Estimates, from a fitted model

# ML-estimated lattice part of the thermal conductivity [W/(m K)]
Rb3N [P63/mcm] = 0.9
BaCu2Te1.88Se0.12 = 0.65
Pb0.99Nb0.01Se = 1.7
KNiAs [P4/nmm] = 3.1
Gd0.06Yb0.94Cd2Sb2 = 1.5
Al0.8B0.2Se [R3m] = 7.1
Al0.9Co0.1Sb = 5.9
BaPtAs = 2.4
Sr3InAs3 = 1.3
Sr2Al3AgTeS6 = 1.1
AgGeTe2 = 0.9
NaCoAs = 4.2
RuBi2Te = 1.4
GaSb0.4As0.6 = 14
AlCeFe2 = 6.3
SiInO3 = 14